ML estimates for real and hypothetical materials (not calculations).

ML-r2SCAN+rVV10 predicts that Rb₃CaBr₆ (R-3) has an energy separation between the two lowest conduction bands of 1.72 eV.

ML-r2SCAN+rVV10 predicts that MoPo₂ (P6₃/mmc) has an energy separation between the two lowest conduction bands of 0.14 eV.

ML-r2SCAN+rVV10 predicts that Ag₂SnMnF₆ (R3) has an energy separation between the two lowest conduction bands of 2.15 eV.

ML-r2SCAN+rVV10 predicts that P5H10ClLi3 (P21/c) has an energy separation between the two lowest conduction bands of 0.04 eV.